Estimates for ideal, clean interfaces

Pd3Te2 (010) on top of V2AlC (0001) by ML-estimated r2SCAN+rVV10 -> separation work 3.45 J m⁻²
MgF2 (100) on top of NaHF2 (01-12) by ML-estimated r2SCAN+rVV10 -> separation work 0.58 J m⁻²
Ag (110) on top of Pr2O2Se (01-11) by ML-estimated r2SCAN+rVV10 (remark: this method failed a lab check: work of separation) -> separation work 0.84 J m⁻²
RuTe2 (111) on top of SmSI (0001) by ML-estimated r2SCAN+rVV10 -> separation work 0.22 J m⁻²
Nb2GaC (0001) on top of Y2C (10-14) by ML-estimated r2SCAN+rVV10 -> separation work 3.07 J m⁻²
ScS (100) on top of t-HfO2 (100) by ML-estimated r2SCAN+rVV10 (remark: this method failed a lab check: work of separation) -> separation work 1.22 J m⁻²
Pm-3m Ba3SnO(110) on R-3m Ba2NF(10-14) by ML-estimated r2SCAN+rVV10 (remark: this method failed a lab check: work of separation) -> separation work 0.53 J m⁻²
YMg (110) on top of Si (110) by ML-estimated r2SCAN+rVV10 (remark: this method failed a lab check: work of separation) -> separation work 3.1 J m⁻²
P63/mmc Mg(10-10) on P63/mmc Ru(10-10) by ML-estimated r2SCAN+rVV10 -> separation work 3.33 J m⁻²
PrMg2 (100) on top of KLaO2 (0001) by ML-estimated r2SCAN+rVV10 (remark: this method failed a lab check: work of separation) -> separation work 0.27 J m⁻²
Pm-3m ErMg(110) on P-62m Pt2Ge(10-10) by ML-estimated r2SCAN+rVV10 -> separation work 3.94 J m⁻²
Pm-3m BaSnO3(100) on I4/mmm Pr2O2Te(103) by ML-estimated r2SCAN+rVV10 -> separation work 1.55 J m⁻²